Rough figures, taken from calculations and perturbed at random.

The approximate HSE06 value of the (1-/2-) double acceptor level above the valence band for Li on Zn's site next to N on Se's site in zinc-blende ZnSe (F-43m) is about 1.21 eV.
Here the metastable acceptor ionization energy (0/1-) for C on Si's site next to interstitial O in α-quartz SiO2 (P3221) is given by approximate HSE06 as 5.30 eV.
Approximate r2SCAN shift in band alignment of AlAs with respect to GaAs for boron substituted for aluminum or gallium at the interface between AlAs and the GaAs(001) substrate (0.78×10¹⁴ cm⁻²): about -0.01 eV.
Method: approximate HSE06; property: interstitial energy in the GaP interior with respect to the main interface site; structure: the GaP/Si(001) heterojunction with Na incorporated interstitially at the interface (1.69×10¹⁴ cm⁻²); value: 0.26 eV.
Going by approximate r2SCAN+rVV10 with HSE06 band edges, the conduction band offset ΔE_c (positive if lower in BaTiO3) for perovskite LaLuO3(100) grown on tetragonal BaTiO3(110) should be 3.02 eV.
Property: metastable acceptor ionization energy (0/1-); system: Cu_i in quartz (silica) (P3_221, No. 154) (remark: the host may rearrange around Cu_i(-1)); approximate HSE06 value: 5.3 eV.
